Estimates for ideal, clean interfaces

formula  method  remark  work of separation [J m⁻²]
tetragonal Pd₄S(001) on top of cubic NbN(100)  ML-r2SCAN+rVV10  -  2.4
orthorhombic YAlO₃(001) on top of orthorhombic GeS(001)  ML-r2SCAN+rVV10  -  0.6
cubic BaMoO₃(111) on top of rhombohedral LiCoO₂(0001)  ML-r2SCAN+rVV10  this method failed a lab check: work of separation  2.5
V(110) on ZnWO4(010) (wolframite structure)  ML-r2SCAN+rVV10  this method failed a lab check: a work of adhesion's change between two substrates  2.7
cubic LuMg(110) on top of tetragonal ZrO₂(100)  ML-r2SCAN+rVV10  this method failed a lab check: work of separation  2.6
monoclinic Nb₂Se(001) on top of fcc Cu(100)  ML-r2SCAN+rVV10  -  1.6
antifluorite Rh₂P(110) on top of hexagonal HfB₂(10-11)  ML-r2SCAN+rVV10  -  3.4
orthorhombic Ir₃Si₄(100) on top of cubic LuS(100)  ML-r2SCAN+rVV10  -  2.3